crystal	case	functional	remark	E(+1/0) - E_VBM [eV]
β-RbNdMo₂O₈	Zr dopant on a Nd site (ZrNd)	ML-DD-RSH-CAM	further charges may be stable; 4f levels left out	5.6